Machine-learning estimates, not calculations

With ML-predicted HSE06, we obtain for Sr<sub>Ge</sub>-S<sub>O</sub> in α-quartz germanium oxide (P3<sub>1</sub>21) (remark: shallow levels aren't counted) an E(0/−1) - E<sub>VBM</sub> of 3.22 eV. With surrogate HSE06, we obtain for a vacancy of O next to interstitial Mn in monoclinic HfO2 (P21/c) a binding energy for neutral defects (positive means attraction) of 1.24 eV. Calculations on Sc on Ga's site next to interstitial Co in β-Ga2O3 (C2/m) with ML-estimated HSE06 (remark: shallow levels aren't counted) yield an E(+2/+1) - E<sub>VBM</sub> of 2.47 eV. With ML-predicted r²SCAN, we obtain for Cr diffusing interstitially in zincblende boron nitride (3+ charge state) a migration barrier of 2.48 eV. With ML-HSE06, we obtain for Mg on In's site next to Y on In's site in bixbyite In2O3 (Ia-3) (remark: shallow levels aren't counted) an E<sub>CBM</sub> - E(+1/0) of 2.13 eV. Calculations on Nb-vacancy-assisted migration of Nb-site Bi in bcc columbium with ML-estimated r²SCAN yield a migration barrier of 1.14 eV. With ML-predicted HSE06, we obtain for Be<sub>i</sub>-Be<sub>i</sub> in alpha-gallium mononitride a binding energy for neutral defects (positive means attraction) of -0.05 eV. Calculations on Ag diffusing interstitially in tetragonal zirconium oxide (1+ charge state) with ML-predicted r²SCAN yield a migration barrier of 1.09 eV. Calculations on Sb<sub>Zr</sub>-Ba<sub>Hf</sub> in monoclinic hafnium zirconate (Pc) (ordered alloy structure) with estimated HSE06 yield a binding energy for (Ba<sub>Hf</sub>–Sb<sub>Zr</sub>)<sup>+1</sup> from Ba<sub>Hf</sub><sup>0</sup> + Sb<sub>Zr</sub><sup>+1</sup> (positive means attraction) of 0.43 eV. Calculations on N<sub>i</sub>-Mn<sub>i</sub> in germanium-I with ML-predicted HSE06 yield a binding energy for (Mn<sub>i</sub>–N<sub>i</sub>)<sup>+1</sup> from Mn<sub>i</sub><sup>+1</sup> + N<sub>i</sub><sup>0</sup> (positive means attraction) of 1.65 eV. With surrogate HSE06, we obtain for V<sub>Si</sub>-Mg<sub>Si</sub> in α-quartz silicon(IV) oxide a binding energy for E<sub>F</sub> at the CBM (positive means attraction) of -4.6 eV. Calculations on Bi on Si's site next to Co on Si's site in diamond cubic Si (Fd-3m) with surrogate HSE06 yield a binding energy for neutral defects (positive means attraction) of 1.09 eV. Calculations on Co migration by the interstitial mechanism in Y2O3 (Ia-3) (bixbyite, charge +3) with ML-r²SCAN yield a migration barrier of 1.67 eV. With ML-predicted HSE06, we obtain for Li on In's site next to interstitial Mn in zinc-blende InP (F-43m) a binding energy for (Li<sub>In</sub>–Mn<sub>i</sub>)<sup>+1</sup> from Li<sub>In</sub><sup>-1</sup> + Mn<sub>i</sub><sup>+2</sup> (positive means attraction) of 1.81 eV. Calculations on O<sub>i</sub>-Fe<sub>i</sub> in wurtzite aluminium nitride with ML-predicted HSE06 yield a binding energy for neutral defects (positive means attraction) of 1.86 eV. Calculations on Li on Al's site next to Li on Al's site in alpha-Al2O3 (R-3c) with estimated HSE06 (remark: shallow levels aren't counted) yield an E(−2/−3) - E<sub>VBM</sub> of 2.25 eV. Calculations on B<sub>Be</sub>-B<sub>Be</sub> in wurtzite beryllium monoxide (P6<sub>3</sub>mc) with estimated HSE06 (remark: shallow levels aren't counted) yield an E(−4/−5) - E<sub>VBM</sub> of 9.47 eV. Calculations on F<sub>i</sub>-Sn<sub>Si</sub> in zincblende SiGe (ordered alloy structure) with estimated HSE06 (remark: shallow levels aren't counted) yield an E<sub>CBM</sub> - E(+1/−1) of 0.76 eV. With ML-estimated r²SCAN, we obtain for Au-vacancy-assisted migration of Au-site Ga in fcc gold a migration barrier of 0.47 eV. Calculations on In on Si's site next to a vacancy of N in beta-Si3N4 (P63/m) with ML-HSE06 yield a binding energy for E<sub>F</sub> at the VBM (positive means attraction) of 2.75 eV. Calculations on O<sub>Te</sub>-Ga<sub>Cd</sub> in zincblende cadmium(II) telluride (F-43m) with ML-estimated HSE06 yield a binding energy for (Ga<sub>Cd</sub>–O<sub>Te</sub>)<sup>+1</sup> from Ga<sub>Cd</sub><sup>+1</sup> + O<sub>Te</sub><sup>0</sup> (positive means attraction) of 0.03 eV. Calculations on Y<sub>Ti</sub>-Ga<sub>Ti</sub> in anatase (titanium(IV) oxide) with ML-estimated HSE06 yield a binding energy for E<sub>F</sub> at the CBM (positive means attraction) of -0.05 eV. With ML-HSE06, we obtain for Zn<sub>Si</sub>-Ge<sub>Si</sub> in 3C-carborundum (F-43m) a binding energy for (Ge<sub>Si</sub>–Zn<sub>Si</sub>)<sup>-1</sup> from Ge<sub>Si</sub><sup>0</sup> + Zn<sub>Si</sub><sup>-1</sup> (positive means attraction) of -0.05 eV. With estimated HSE06, we obtain for O<sub>i</sub>-Al<sub>C</sub> in cubic diamond (carbon) a binding energy for (Al<sub>C</sub>–O<sub>i</sub>)<sup>-1</sup> from Al<sub>C</sub><sup>-1</sup> + O<sub>i</sub><sup>0</sup> (positive means attraction) of 0.91 eV. With ML-estimated HSE06, we obtain for V<sub>Mo</sub>-Nb<sub>Mo</sub> in 2H-molybdenum(IV) sulfide a binding energy for (Nb<sub>Mo</sub>–V<sub>Mo</sub>)<sup>0</sup> from Nb<sub>Mo</sub><sup>-1</sup> + V<sub>Mo</sub><sup>0</sup> + h⁺ (positive means attraction) of 0.34 eV. With ML-predicted HSE06, we obtain for H<sub>i</sub>-Re<sub>Mg</sub> in B1 magnesium monoxide a binding energy for E<sub>F</sub> at the CBM (positive means attraction) of 0.49 eV. With ML-estimated HSE06, we obtain for O<sub>Se</sub>-F<sub>Se</sub> in 2H-tungsten(IV) selenide (P6<sub>3</sub>/mmc) (remark: shallow levels aren't counted) an E(0/−1) - E<sub>VBM</sub> of 1.4 eV. With ML-estimated HSE06, we obtain for K<sub>i</sub>-Mo<sub>W</sub> in 2H-tungsten(IV) sulfide a binding energy for E<sub>F</sub> at the CBM (positive means attraction) of -0.07 eV. With ML-HSE06, we obtain for B on Zn's site next to P on Zn's site in wurtzite ZnO (P63mc) a binding energy for (B<sub>Zn</sub>–P<sub>Zn</sub>)<sup>+2</sup> from B<sub>Zn</sub><sup>+1</sup> + P<sub>Zn</sub><sup>+1</sup> (positive means attraction) of 0.06 eV. With ML-HSE06, we obtain for Te<sub>O</sub>-Al<sub>Sn</sub> in rutile tin(IV) oxide (P4<sub>2</sub>/mnm) a binding energy for (Al<sub>Sn</sub>–Te<sub>O</sub>)<sup>+1</sup> from Al<sub>Sn</sub><sup>-1</sup> + Te<sub>O</sub><sup>+2</sup> (positive means attraction) of 1.95 eV. Calculations on Te on O's site next to interstitial K in cubic Sc2O3 (Ia-3) with ML-predicted HSE06 yield a binding energy for neutral defects (positive means attraction) of 0.5 eV. With estimated HSE06, we obtain for In<sub>B</sub>-C<sub>As</sub> in cubic boron monoarsenide (F-43m) a binding energy for (C<sub>As</sub>–In<sub>B</sub>)<sup>0</sup> from C<sub>As</sub><sup>-1</sup> + In<sub>B</sub><sup>0</sup> + h⁺ (positive means attraction) of 0.79 eV.